# Estimates from a network trained on simulations for known or invented materials (not first-principles results)

Li₂Te(110) deposited on CdTe(110)
functional: ML-r²SCAN+rVV10 with HSE06 band edges
valence band lineup (film measured from the substrate): -0.4 eV